Surrogate-model predictions

- zinc germanium phosphide (100)/copper zinc germanium sulfide (001) stack: ML-predicted r2SCAN+rVV10 ideal work of separation (W_sep) 1.5 J m-2